According to ML-r2SCAN, Mg23ZrMo7PoO48 in P-1 has an incompressibility of 145 GPa. At the ML-HSE06 + SOC level, the Hg0.25Zn0.75Se0.9375Te0.0625/In0.4375Al0.5625As0.8125P0.1875 interface on GaAs(001) (remark: this method failed a lab check) shows a conduction band offset ΔEc (positive if lower in Hg0.25Zn0.75Se0.9375Te0.0625) of 0.7 eV. At the ML-r2SCAN level, the (10-2) surface of Mn3Pd11Sb2 in C2/m shows a WF of 4.6 eV. According to ML-HSE06 + SOC, AlAs/GaAs0.3125P0.6875 on GaP(001) (remark: this method failed a lab check) has a valence band offset ΔEv (positive if lower in GaAs0.3125P0.6875) of -0.2 eV.